# Learned estimates of DFT results for possibly hypothetical materials (not calculations)

With ML-r2SCAN with HSE06 band edges, we obtain for a F dopant on a S site (F(S)) in NiMg2InS4 [I-42m, No. 121] (remark: further charges may be stable) an acceptor level (0/1-) above Ev of 1.47 eV.